compound; functional; remark; work of separation [J/m2]
PtTe bilayer; ML-r2SCAN+rVV10; this method failed a lab check; 0.712
LiReO2F4 bilayer; ML-r2SCAN+rVV10; this method failed a lab check; 0.296
MoCu2Se4 bilayer; ML-r2SCAN+rVV10; this method failed a lab check; 0.316
PdDySe bilayer; ML-r2SCAN+rVV10; this method failed a lab check; 0.427